Machine-learning estimates, not calculations

Compound & Symmetry & System & Functional & Remark & Result \\
\hline
polar orthorhombic HfO2 & - & V_Hf-Be_i complex & ML-predicted HSE06 & shallow levels aren't counted & transition level below conduction band (+1/0) 4.82 eV \\
C-type Sc2O3 & - & phosphorus on the scandium site paired with sulfur substituting for oxygen & estimated HSE06 & shallow levels aren't counted & transition level below conduction band (-2/-4) 0.23 eV \\
α-Al2O3 & - & Fe on Al's site next to Mg on Al's site & ML-HSE06 & shallow levels aren't counted & distance of the -2/-3 level below the conduction band 0.12 eV \\
wurtzite GaN & P63mc & O on the N sublattice and interstitial Li side by side & ML-HSE06 & shallow levels aren't counted & +2/0 thermodynamic level below the CBM 0.11 eV \\